Estimates for ideal, clean interfaces

When Pnma Ru2Si(100) on Pnma MoO3(100) is calculated with estimated r²SCAN+rVV10 (remark: this method failed a lab check: work of separation), the work of separation is 1.84 J/m². We ran estimated r²SCAN+rVV10 on LiC(011) (Immm) on a CaSO4(010) (Cmcm) substrate and found that its work of separation is 0.49 J/m². When Mo2B(001) (I4/mcm) on a Ni3Si(100) (Pm-3m) substrate is calculated with estimated r²SCAN+rVV10, the work of separation is 6.27 J/m². When TbHg(111) (Pm-3m) on a Nb5Ge3(110) (I4/mcm) substrate is calculated with estimated r²SCAN+rVV10, the work of separation is 3.07 J/m². When Cu(100) (Fm-3m) on a Na2Te(110) (Fm-3m) substrate is calculated with estimated r²SCAN+rVV10 (remark: this method failed a lab check: work of separation), the work of separation is 0.99 J/m². We ran estimated r²SCAN+rVV10 on P212121 BaSiO3(001) on Fm-3m Rb2O(111) and found that its work of separation is 0.39 J/m². When NdTe(100) (Fm-3m) on a TbHg(110) (Pm-3m) substrate is calculated with estimated r²SCAN+rVV10, the work of separation is 1.42 J/m². We ran estimated r²SCAN+rVV10 on Ca(001) on IrSi(011) (MnP structure) (remark: this method has passed no lab check, and failed one on pairs that react) and found that its work of separation is 2.56 J/m². When Fm-3m Pt(110) on Pn-3m Ag2O(100) is calculated with estimated r²SCAN+rVV10 (remark: this method failed a lab check: work of separation), the work of separation is 2.81 J/m². When KAuO2(001) (Pmmm) on a ScPtSb(110) (F-43m) substrate is calculated with estimated r²SCAN+rVV10, the work of separation is 0.29 J/m². We ran estimated r²SCAN+rVV10 on ZrRu(100) (Pm-3m) on a Cu2HgSiSe4(010) (Pmn2_1) substrate (remark: this method failed a lab check: work of separation) and found that its work of separation is 2.54 J/m². When Al3Sc(111) on MoC(10−10) (tungsten carbide structure) is calculated with estimated r²SCAN+rVV10 (remark: this method has passed no lab check, and failed one on pairs that react), the work of separation is 3.64 J/m². We ran estimated r²SCAN+rVV10 on P63/mmc Os(0001) on C2/m Nb2Se(001) and found that its work of separation is 2.46 J/m². We ran estimated r²SCAN+rVV10 on Cu(111) in contact with Co-ended CoSi(111) (remark: this method has passed no lab check, and failed one on pairs that react) and found that its work of separation is 2.92 J/m². We ran estimated r²SCAN+rVV10 on BaBr2(101) (Pnma) on a Pr2O2S(01-11) (P-3m1) substrate and found that its work of separation is 0.45 J/m². We ran estimated r²SCAN+rVV10 on Mo2B(211) (I4/mcm) on a Ti3AlC(100) (Pm-3m) substrate and found that its work of separation is 4.55 J/m².